Surrogate-model predictions

{"formula": "m-hafnium dioxide", "case": "nearest-neighbor Cu_Hf–Be_Hf pair", "xc": "ML-estimated DFT-HSE06", "remark": "shallow levels aren't counted", "(0/+) charge transition level above the VBM [eV]": 0.56}